Properties predicted by machine learning for known or invented materials:

When a neutral In monovacancy in cubic La₂IrIn intermetallic [Fm3̄m, no. 225] (at the In-rich extreme) is calculated with ML-r2SCAN, the E_form is 0.82 eV.
We ran ML-r2SCAN+rVV10 with HSE06 band edges on Li on Ge's site in Sm3CuGeS7 [P63] (remark: further charges may be stable; 4f levels left out) and found that its (-1/0) charge transition level above the VBM is 0.55 eV.
When Rh2Si on N-terminated diamond(001) is calculated with ML-r2SCAN with HSE06 band edges (remark: this method failed a lab check), the electron barrier height is 3.22 eV.
When orthorhombic Bi₂O₂S [Pnma, no. 62] is calculated with ML-r2SCAN+rVV10, the compression modulus is 57 GPa.
We ran ML-r2SCAN+rVV10 with HSE06 band edges on Li at the Mg position in cubic magnesium zinc telluride (Mg₃ZnTe₄) [P4̄3m, no. 215] (remark: further charges may be stable) and found that its (-1/0) charge transition level above the VBM is 0.54 eV.
We ran ML-HSE06 on rhombohedral GdGa₃(BO₃)₄ [R32, no. 155] and found that its estimated band gap is 6.67 eV.
When orthorhombic Sr₂In₃ intermetallic [Fdd2, no. 43] is calculated with ML-r2SCAN, the plasma frequency is 2.63 eV.
When an isolated Pt solute atom in body-centered cubic Mo is calculated with ML-r2SCAN, the ΔH_sol (elemental solute reference) is 0.33 eV.